Rough figures, taken from calculations and perturbed at random

| Compound | Space group | Case | Functional | Remark | Result |
|---|---|---|---|---|---|
| SiC | P63mc, No. 186 | Zr interstitial migration, 4H, q = +4 | approximate r2SCAN | - | migration barrier (within the (0 0 1) plane) 1.85 eV |
| antiferrodistortive SrTiO3 | - | La_Sr–V_Sr complex | approximate HSE06 | sensitive to the host's soft mode; the perfect host can distort, which the reference lacks; La_Sr–v_Sr(+1) has rearranged away from the named sites; the host may rearrange around La_Sr–v_Sr(+1); the host may rearrange around v_Sr(0) | binding energy (positive if they attract) (La_Sr(+1) + v_Sr(0) → La_Sr–v_Sr(+1)) 0.07 eV |
| C | Fd-3m, No. 227 | F interstitial migration, diamond-cubic, q = -1 | approximate r2SCAN | r2SCAN's barrier changed by -0.70 eV from the smaller supercell to the larger, so it may not be converged in the cell's size; At the highest saddle the closed shell isn't the lowest electronic state | migration barrier (in all three dimensions) 1.25 eV |
| 3C-GaP | - | N_P–O_P complex | approximate HSE06 | - | binding energy (positive if they attract) (N_P(0) + O_P(0) → N_P–O_P(0)) -0.17 eV |
| HfSiO4 | I41/amd | Y on Hf's site next to a vacancy of O | approximate HSE06 | - | transition level above valence band (-1/-2) 6.71 eV |
| A-La2O3 | - | F_O–V_La complex | approximate HSE06 | the host may rearrange around F_O–v_La(0); F_O–v_La can rearrange into a lower defect; a level of F_O(0) may be missing; the host may rearrange around v_La(0) | binding energy (positive if they attract) (between neutral defects) 4.56 eV |
| GaSb | F-43m, No. 216 | Li interstitial migration, zinc-blende, q = +1 | approximate HSE06 | - | migration barrier (in all three dimensions) 0.27 eV |
| ordered Hf0.5Zr0.5O2 | Pc, No. 7 | Y_Zr–Y_Zr complex, an ordered alloy | approximate HSE06 | - | binding energy (positive if they attract) (Y_Zr(0) + Y_Zr(0) → Y_Zr–Y_Zr(0)) 0.7 eV |
| beta-Si3N4 | - | O_N–O_i complex | approximate HSE06 | - | binding energy (positive if they attract) (O_N(+1) + O_i(-1) → O_N–O_i(0)) 2.56 eV |
| o-HfO2 | Pca21, No. 29 | N_O–Sr_Hf complex | approximate HSE06 | the host may rearrange around N_O–Sr_Hf(+5); N_O–Sr_Hf(+5) may not be converged; the host may rearrange around N_O(+5); N_O(+5) may not be converged | binding energy (positive if they attract) (N_O(+5) + Sr_Hf(0) → N_O–Sr_Hf(+5)) 1.63 eV |
| rutile TiO2 | P42/mnm, No. 136 | Mg_Ti–V_O complex | approximate HSE06 | sensitive to the host's soft mode | transition level above valence band (0/-1) 2.96 eV |
| ZB GaAs | - | Si_As–Zn_Ga complex | approximate HSE06 | - | binding energy (positive if they attract) (Si_As(-1) + Zn_Ga(-1) → Si_As–Zn_Ga(-2)) -0.79 eV |